Surrogate-model predictions

| compound | theory | remark | work of separation [J/m^2] |
|---|---|---|---|
| CuNbO3(110) (C2/m) on top of BiPO4(10-10) (P3_121) | ML-predicted r2SCAN+rVV10 | - | 1.17 |
| SrNbO3(100) (Pnma) on top of ZrGeTe4(010) (Cmc2_1) | ML-predicted r2SCAN+rVV10 | this method failed a lab check: work of separation | 1.31 |
| Sb(0001) (R-3m) on top of Ba2PbO4(001) (I4/mmm) | ML-predicted r2SCAN+rVV10 | this method failed a lab check: work of separation | 0.51 |
| Ca(110) (Fm-3m) on top of Ca2SnO4(101) (Pbam) | ML-predicted r2SCAN+rVV10 | this method failed a lab check: work of separation | 1.86 |
| interface between Au(111) and Sr-ended SrMoO3(001) (cubic perovskite type) | ML-predicted r2SCAN+rVV10 | this method has passed no lab check, and failed one on pairs that react | 1.45 |
| Fd-3m LaRh2(111) on P63/mcm Ta5N6(0001) | ML-predicted r2SCAN+rVV10 | - | 3.63 |
| Pm-3m YAg(110) on Fd-3m YNi2(110) | ML-predicted r2SCAN+rVV10 | - | 3.06 |
| V5Si3(100) (I4/mcm) on top of TiAlN2(001) (P4/mmm) [rock salt (100)] | ML-predicted r2SCAN+rVV10 | - | 3.43 |
| KI(100) (Fm-3m) on top of BiVO4(010) (C2/c) | ML-predicted r2SCAN+rVV10 | - | 0.54 |
| Bi2Ru2O7(111) (Fd-3m) on top of GeTe(111) (Fm-3m) | ML-predicted r2SCAN+rVV10 | this method failed a lab check: work of separation | 1.08 |
| P63/mmc TaS2(0001) on P63/mmc Ti2AlN(0001) | ML-predicted r2SCAN+rVV10 | - | 3.26 |
| ScNbO4(110) (P2/c) on top of Dy2O3(110) (Ia-3) | ML-predicted r2SCAN+rVV10 | - | 2.75 |
| Y2Si2O7(110) (C2/m) on top of Ag3PS4(100) (Pmn2_1) | ML-predicted r2SCAN+rVV10 | - | 0.59 |
| Pnma GdScO3(001) on Fm-3m Li2S(110) | ML-predicted r2SCAN+rVV10 | - | 1.34 |
| Ca(111) on MoB2(10−14) (rhombohedral MoB2 structure) | ML-predicted r2SCAN+rVV10 | this method has passed no lab check, and failed one on pairs that react | 2.51 |
| Pd7Se4(010) (P2_12_12) on top of TiNiSn(110) (F-43m) | ML-predicted r2SCAN+rVV10 | this method failed a lab check: work of separation | 2.89 |
| BaO2H2(001) (P2_1/c) on top of RbLaO2(0001) (R-3m) | ML-predicted r2SCAN+rVV10 | - | 0.5 |
| Ta(100) (Im-3m) on top of ZnSb2O6(100) (P4_2/mnm) | ML-predicted r2SCAN+rVV10 | this method failed a lab check: work of separation | 4.22 |
| Pnma LaYO3(001) on P-4m2 InGaAs2(100) [zincblende (110)] | ML-predicted r2SCAN+rVV10 | - | 1.19 |
| Ta(110) (Im-3m) on top of GaAs(111)A (F-43m) | ML-predicted r2SCAN+rVV10 | this method failed a lab check: work of separation | 2.63 |
| HfIr3(100) (Pm-3m) on top of LaRh(010) (Cmcm) | ML-predicted r2SCAN+rVV10 | - | 4.11 |
| Sc2C(0001) (P-3m1) on top of RbErO2(0001) (R-3m) | ML-predicted r2SCAN+rVV10 | this method failed a lab check: work of separation | 0.38 |
| Mo3B2(100) (P4/mbm) on top of CuGaO2(01-12) (R-3m) | ML-predicted r2SCAN+rVV10 | this method failed a lab check: work of separation | 1.83 |
| CaZrO3(001) (Pnma) on top of ZrOS(110) (P2_13) | ML-predicted r2SCAN+rVV10 | - | 1.88 |